ML-r²SCAN+rVV10 predicts that AgCu$_2$AsO$_4$ [P$\bar{4}$2c] has an E$_{form}$ of -0.79 eV per atom. ML-r2SCAN meta-GGA predicts that Zr$_{28}$Ta$_3$VS$_{24}$O$_8$ [Fm$\bar{3}$m] has an average linear thermal expansivity at T = 300 K of 8.5 ppm/K. ML-r²SCAN+rVV10 gives Cr$_2$AlC (0001) [P6$_3$/mmc]/CoSn$_2$ (101) [I4/mcm], lattice match 3 (remark: this method failed a lab check) a work of separation per unit area of 3.43 J/m2. ML-r2SCAN meta-GGA predicts that ZrTi$_3$CN$_3$ [Pm$\bar{3}$m] has a K$_0$ of 275 GPa.